{"formula": "Pb(111) contact to HfS2 monolayer", "xc": "ML-r2SCAN+rVV10 with HSE06 band edges", "remark": "this method failed a lab check", "barrier height Φ_Bn [eV]": 0.25}
{"formula": "Zn3SnSbRh4", "sg": "Amm2", "xc": "ML-r²SCAN", "bulk modulus K [GPa]": 164}
{"formula": "La0.41Si0.4Al0.19OxNy glass (N/(N+O) = 0.08)", "xc": "ML-r²SCAN", "remark": "a learned potential made the glass", "predicted E_gap (incl. tail states) [eV]": 3.83}
{"formula": "a-SiO2/a-HfO2 heterostructure with a ternary oxide interlayer of 75 cation% Ga and 25 cation% Ca", "xc": "ML-r²SCAN", "remark": "a learned potential made the glass; this method failed a lab check; the HfO2 is largely crystalline", "threshold voltage shift [V]": -0.215}
{"formula": "Hf3Ru3SiP2", "sg": "P-62m", "xc": "ML-r²SCAN", "formation enthalpy [eV per atom]": -1.11}
{"formula": "monolayer BiOBr on IrTe2", "xc": "ML-r2SCAN+rVV10 with HSE06 band edges", "remark": "this method failed a lab check", "barrier height Φ_Bn [eV]": 0.17}
{"formula": "CaF2(111)/CuInS2(101) heterojunction", "xc": "ML-r2SCAN+rVV10 with HSE06 band edges", "valence band lineup (CaF2 measured from CuInS2) [eV]": -4.67}
{"formula": "PtTe contact to MoSe2 monolayer", "xc": "ML-r2SCAN+rVV10", "unrelaxed W_sep [J/m²]": 0.33}
{"formula": "GaScSeS2 (010)", "sg": "Cmc21", "xc": "ML-r²SCAN", "ionization energy [eV]": 6.61}
{"formula": "MgBeSn2P4", "sg": "I-4", "case": "Li on Mg's site, in the growth that favours it most", "xc": "ML-r2SCAN with HSE06 band edges", "remark": "further charges may be stable", "formation energy for E_F in the middle of the band gap [eV]": 0.60}
{"formula": "Li6Sr6Sb4Se15", "sg": "P21", "xc": "ML-HSE", "ε_∞": 6.32}
{"formula": "Cu3Ge(001)/Ba3SiO5(112) junction, coincidence cell 2", "xc": "ML-r2SCAN+rVV10", "remark": "this method failed a lab check", "ideal work of separation [J/m²]": 0.72}